ML estimates for materials that may not exist (not calculations)

[ML-r2SCAN with HSE06's shift] a-Zn19Si9P18Te54 (at.%) (remark: a learned potential made the glass; this method failed a lab check): predicted Tauc band gap = 0.89 eV
[ML-r2SCAN with HSE06's shift] amorphous Mo61B39 oxynitride with 58% N (remark: a learned potential made the glass; this method failed a lab check): predicted Tauc band gap = 2.88 eV
[ML-r2SCAN with HSE06's shift] amorphous Al89Ga11 oxynitride with 45% N (remark: a learned potential made the glass; this method failed a lab check): predicted Tauc band gap = 3.99 eV
[ML-r2SCAN with HSE06's shift] amorphous Sn77Ga15Ge8 oxide (remark: a learned potential made the glass; this method failed a lab check): predicted Tauc band gap = 2.33 eV